# Estimates from a network trained on simulations for real and hypothetical materials (not calculations)

We ran ML-r²SCAN on Ba6ZrAl5Ge3Au18 (space group R-3) and found that its interband ε2 (0.75 eV) is 47.3. When Ba<sub>5</sub>In<sub>5</sub>Ge (space group P-6m2) is calculated with ML-r²SCAN, the lowest plasmon is 9.6 eV. We ran ML-r2SCAN+rVV10 on Pt(001) on top of GeO<sub>2</sub>(0001) (quartz type) (remark: this method failed a lab check) and found that its contact angle is 145 degrees. When Ni<sub>9</sub>O<sub>14</sub> (space group P-1) is calculated with ML-r²SCAN, the estimated least direct gap slope with log volume is 0.59 eV. We ran ML-r²SCAN on TeSO<sub>4</sub> (space group Cc) and found that its mean sound speed is 2.31 km/s. We ran ML-r2SCAN+U+rVV10 on VGe2F6 (space group C2/c) and found that its mean field temperature is 6.0 K. When B<sub>13</sub>H<sub>10</sub>Cl<sub>5</sub>NO (space group P-1) is calculated with ML-r²SCAN, the r2SCAN gap without the coupling is 4.26 eV. When MnTiTe<sub>2</sub> (space group P4/mmm) is calculated with ML-r²SCAN, the elastic constant (C11) is 97 GPa. We ran ML-r2SCAN+rVV10 on LiSrB<sub>3</sub>S<sub>6</sub> (space group P-1) and found that its bulk over shear modulus is 2.20. When Au<sub>2</sub>CdP<sub>2</sub>S<sub>6</sub> (space group C2/c) is calculated with ML-r2SCAN+rVV10 shifted to the HSE06 gap, the birefringence at long wavelengths is 0.29. When Mg<sub>2</sub>Sc<sub>3</sub>TaSi<sub>2</sub>O<sub>13</sub> (space group R3) is calculated with ML-r²SCAN, the widest phonon gap is 84 cm-1. When C<sub>28</sub>H<sub>32</sub>ClCuAs<sub>8</sub>S<sub>4</sub> (space group I-4) is calculated with ML-r2SCAN+rVV10, the distance to the next conduction band is 0.13 eV.